A fitted model's guesses for materials that may not exist (not calculations).

With ML-r²SCAN+U, we obtain for Pr₂NiO₄ (P4₂/ncm) (temp. 300 K) a frequency below which heat is carried (90%) of 303 cm-1.
With ML-r2SCAN, we obtain for Ba₈Y₃Ag₆Pd₂Pt (C2/m) a daylight through a 10 nm film of 44.6 %.